Estimates, from a fitted model

For each compound: ML-estimated in-plane lattice constant [Å]; ML-estimated linear thermal expansion coefficient [10⁻⁶ K⁻¹]; ML-estimated average atomic volume [Å³]; ML-estimated Knoop hardness [HV]; ML-estimated room-temperature thermal conductivity [W/(m K)]
Nb3.5Si0.5 (Pm-3n): 5.675 7.2 17.45 900 11
Sr2LiCu2Se2O2 (I4/mmm): 4.049 18.4 16.61 330 1.9
FePt2Ru (P4/mmm): 2.969 9.9 14.05 300 45
In2Rh2Ti (I4/mmm): 5.744 11.9 16.98 460 18
In2MgTe4 (I-4): 6.230 8.8 34.4 160 1.3
Ti0.85Ge0.15LaO2.012 (R-3m): 5.404 11.6 14.48 900 2.1
ClSY (P4/nmm): 4.400 14.5 25.7 210 2.8
LaRh4Sb10Si2 (Im-3): 9.39 10.6 22.4 612 2.7
CuLi2O2Se2Sr2 (I4/mmm): 4.145 18.2 17.04 360 2.1
LuSe2Si2 (I4/mmm): 4.259 10.3 22.0 420 10
H18Li2O9S (P4322): 8.39 26.5 8.55 100 1.4
NiH0.5F1.5 (P42/mnm): 5.033 18.9 10.17 350 10
C3CsFLa2O9 (P-6m2): 6.72 17.2 14.18 410 1.6
Nb2SB0.77C0.23 (P63/mmc): 3.480 8.2 13.82 1000 21
LaRh3Si (Pm-3m): 4.385 9.6 16.74 460 21
Ge3O15Sr4V3 (P63/m): 9.45 9.2 13.00 900 2.9